Estimated by a model fitted to DFT

{"formula": "o-HfO2", "sg": "Pca21", "case": "N at a site normally held by O paired with Sc at a site normally held by Hf at nearest-neighbour distance", "xc": "ML-HSE06", "remark": "shallow levels aren't counted", "0/-1 level relative to the VBM [eV]": 2.19}
{"formula": "alpha-Al2O3", "sg": "R-3c", "case": "Fe on Al's site next to Si on Al's site", "xc": "surrogate HSE06", "remark": "shallow levels aren't counted", "location of ε(+3/+2) above the valence band edge [eV]": 0.06}